{"formula": "P8H10FeO4", "sg": "P-1", "xc": "ML-r2SCAN+rVV10", "remark": "without LO-TO splitting", "top zone-centre optical mode [cm⁻¹]": 2491}
{"formula": "TlCCl4", "sg": "F-43m", "xc": "ML-r2SCAN0", "remark": "without LO-TO splitting", "top zone-centre optical mode [cm⁻¹]": 861}
{"formula": "dysprosium orthogallate", "sg": "P-1", "xc": "ML-DFT (r2SCAN)", "remark": "without LO-TO splitting", "top zone-centre optical mode [cm⁻¹]": 753}
{"formula": "Li3As4OBr2Cl4F7", "sg": "P1", "xc": "ML-hybrid DFT (HSE06)", "remark": "without LO-TO splitting", "top zone-centre optical mode [cm⁻¹]": 822}
{"formula": "RbFrTeF6", "sg": "P3", "xc": "ML-DFT (r2SCAN)", "remark": "without LO-TO splitting", "top zone-centre optical mode [cm⁻¹]": 537}
{"formula": "VCeF6", "sg": "C2/m", "xc": "ML-r2SCAN+U", "remark": "without LO-TO splitting", "top zone-centre optical mode [cm⁻¹]": 548}
{"formula": "HfTe2", "sg": "P-62c", "xc": "ML-DFT (r2SCAN)", "remark": "without LO-TO splitting", "top zone-centre optical mode [cm⁻¹]": 181}
{"formula": "InBeYSe2S2", "sg": "Cc", "xc": "ML-r2SCAN+rVV10", "remark": "without LO-TO splitting", "top zone-centre optical mode [cm⁻¹]": 544}
{"formula": "GdAg2O4", "sg": "C2/c", "xc": "ML-DFT (r2SCAN)", "remark": "without LO-TO splitting", "top zone-centre optical mode [cm⁻¹]": 587}
{"formula": "GeV4O8", "sg": "F-43m", "xc": "ML-DFT (r2SCAN)", "remark": "without LO-TO splitting", "top zone-centre optical mode [cm⁻¹]": 731}
{"formula": "Bi2TeO5", "sg": "P21/c", "xc": "ML-r2SCANh", "remark": "without LO-TO splitting", "top zone-centre optical mode [cm⁻¹]": 726}
{"formula": "Pa4SiSe3", "sg": "I4/mmm", "xc": "ML-DFT (r2SCAN)", "remark": "without LO-TO splitting", "top zone-centre optical mode [cm⁻¹]": 265}